Machine-learning estimates for real and hypothetical materials (not first-principles results).

With ML-r²SCAN+rVV10 with HSE06 band edges, we obtain for In(101)/BeAl2O4(101) an electron barrier of 4.21 eV.
With ML-r²SCAN+rVV10 with HSE06 band edges, we obtain for Ru(0001)/LiYF4(101) an electron barrier of 4.27 eV.
Calculations on Ru(0001)/CaCO3(10−14) with ML-r²SCAN+rVV10 with HSE06 band edges yield an electron barrier of 3.59 eV.
With ML-r²SCAN+rVV10 with HSE06 band edges, we obtain for Pt3Sn(111)/PbWO4(101) an electron barrier of 2.40 eV.